These calculated values have been blurred a little, so none is exact.

The table lists the approximate HSE binding energy of the complex ((P_Si–vanadium_Si) (q = 0) formed from P_Si (q = +1) + vanadium_Si (q = -1), positive means attraction) for a defect pair of phosphorus substituting for silicon and vanadium substituting for silicon in 4H-carborundum as about 0.69 eV.
Approximate HSE06 (VASP, unrelaxed, spin: True) electron barrier height shift for Al for Ge in plane 1 (site 4, with 3 Ti, 2 Ge and 1 Si as neighbours) at a contact of amorphous Ti0.50(Si,Ge)0.50 on Si0.5Ge0.5, sample 9: 0.1 eV.
Approximate r²SCAN with hybrid band edges VBM of GaN relative to Y₀.₆Zn₀.₄O₁.₃ for the Y₀.₆Zn₀.₄O₁.₃/GaN interface (remark: a learned potential made the glass): about 1.03 eV.
Note that the approximate r²SCAN segregation energy normalised per defect for a Σ5(310) grain boundary in W with P in hole 3 is -3.34 eV.
Evaluating the binding energy of the complex ((N_O–Zn_In) (q = +3) formed from N_O (q = +4) + Zn_In (q = -1), positive means attraction) for the N_O–Zn_In pair in bixbyite diindium trioxide (Ia3̄) with approximate r²SCAN gives about 2.76 eV.
Here the dopant energy at the interface relative to that in bulk In₀.₅Ga₀.₅As for interstitial Cu at the In₀.₅Ga₀.₅As/InP(001) interface (1.43·10¹⁴ at./cm²) is given by approximate r²SCAN as about -0.05 eV.
The entry for the O interstitial at the interface between Si₀.₅Ge₀.₅ and the Si(110) substrate (1.19·10¹⁴ at./cm²) (remark: the alloy is an ordered stand-in) records the approximate HSE segregation energy from bulk Si as -0.2 eV.
The approximate HSE result for the metastable (2−/3−) CTL below the CBM of Al on Y's site next to Ge on Y's site in cubic Y2O3 (Ia-3) (remark: some electrons of Al_Y–Ge_Y(-3) may be the host's own) is 0.76 eV.
For a ReZr gate electrode on SiO₂ (remark: a learned potential made the glass), the ideal work of separation with unrelaxed surfaces expected from approximate r²SCAN is 3.31 J m-2.
Estimated dopant energy at the interface relative to that in bulk GaAs for aluminum sitting on gallium or indium sites where the In₀.₅Ga₀.₅P layer meets the underlying GaAs(001) (0.78·10¹⁴ at./cm²) (approximate r²SCAN): about -0.08 eV.
The short answer is that the approximate r²SCAN lowest energy found relative to the nearest-neighbour configuration for defects 3.52 Å apart in charge state -1 for the N_O–Na_Cu pair in cuprite red copper oxide is about -1.19 eV.
The approximate r²SCAN functional places the E_m (3D, upper bound) for interstitial boron diffusion in hcp titanium at 1.38 eV.
Turning to substitutional S on Si site 2 (4 Ti, 1 Ge and 3 Si neighbors) in the amorphous Ti₀.₅₀(Si,Ge)0.50 contact layer on Si₀.₅Ge₀.₅ (sample 24), the approximate r²SCAN (VASP, relaxed) electron barrier height shift amounts to 0.04 eV.
Using approximate r²SCAN+rVV10 with HSE06 band edges, we find that the CBM of CuCrO₂ relative to MgF₂ for R3̄m CuCrO₂(11̄02)/P4₂/mnm MgF₂(100) is -1.13 eV.
Going by approximate r²SCAN, the ΔG_seg at grain boundaries for Cr dissolved in Ni at 650 K should be about -0.23 eV.
Approximate r²SCAN | manganese sitting on aluminum or gallium sites where the Al₀.₂₅Ga₀.₇₅As layer meets the underlying GaAs(001) (1.56·10¹⁴ at./cm²) | dopant energy at the interface relative to that in bulk GaAs | 0.08 eV
Result for the Mg_Si–Oᵢ pair in β-trisilicon tetranitride (remark: the host may rearrange around Mg_Si–O_i(-4); Mg_Si–O_i(-4) may not be converged; Mg_Si–O_i can rearrange into a lower defect), approximate PBE0 level, (2−/4−) CTL above the VBM: 4.05 eV.
